Q: What does ML-GW (G0W0 from r2SCAN) give for Bi₂O₂S (bismuth oxysulfide) [P-3m1]?
A: The estimated electronic band gap is 1.9 eV.

Q: What does ML-r2SCAN+rVV10 give for Pm-3n Nb3Te(111) on Fd-3m Ge(110), fit 2 (remark: this method failed a lab check)?
A: The ideal work of separation (W_sep) is 3.3 J/m².

Task: estimate the ML-r2SCAN+rVV10 result for I4/mmm In(101) on P21/m V2O5(001) (remark: this method failed a lab check).
Answer: ideal work of separation (W_sep) 1.2 J/m²

Task: estimate the ML-r2SCAN+rVV10 with HSE06 band edges result for a Pd(110)/ε-GaSe(0001) stack (remark: this method failed a lab check).
Answer: electron barrier height 0.7 eV

Task: estimate the ML-r2SCAN with HSE06 band edges result for the ZnO(000-1)/PtSn₂ interface (remark: this method failed a lab check).
Answer: electron barrier height 0.4 eV

Task: estimate the ML-r2SCAN+rVV10 with HSE06 band edges result for P4/nmm LaOBr(001) on P42/nmc HfO2(001).
Answer: valence-band edge of LaOBr above that of HfO₂ 1.1 eV

Q: What does an ML model of the study of adsorption in HSE06+D4 (starting from r2SCAN's structures) give for a (010)-oriented Sc₅Ge₄ surface [Cmmm]?
A: The HSE06+D4 adsorption energy of oxygen is -2.0 eV.

Task: estimate the ML-DFT (r2SCAN) result for neutral V_Ni in LaNi₄₇Ge₃B₁₂ [F-43m] (Ni-rich).
Answer: defect formation enthalpy ΔH_f 0.5 eV

Task: estimate the ML-r2SCAN+rVV10 result for Ag₂SnSeS [R-3].
Answer: electron effective mass m* 0.4 m₀

Q: What does ML-r2SCAN+rVV10 give for Rb2Cu(CO3)2 [P21/c]?
A: The shear modulus of elasticity is 14 GPa.

Task: estimate the ML-DFT (r2SCAN) result for Zr₉Ti₃Pd₃Au [Cmmm].
Answer: plasma frequency 2.5 eV

Task: estimate the ML-r2SCAN+rVV10, averaged at 300 K result for ScGaTeO₆ [P321].
Answer: mean hole effective mass m_h* 8 m₀

Q: What does ML-DFT (r2SCAN) give for neutral V_Fe in Ni₅Fe₆Ge [Immm] (Fe-rich)?
A: The defect formation enthalpy ΔH_f is 1.3 eV.

Task: estimate the ML-DFT (r2SCAN) result for the InAlAs₂(110)/LaRh₂ interface.
Answer: interface energy E_int -0.1 J/m²

Q: What does ML-r2SCAN+D4 give for Sb₄Hf₂Te₃ [P-3m1]?
A: The estimated electronic band gap is 0.0 eV.

Q: What does ML-DFT (r2SCAN) give for SrAuIn₅ [P4/mmm]?
A: The K_0 is 48 GPa.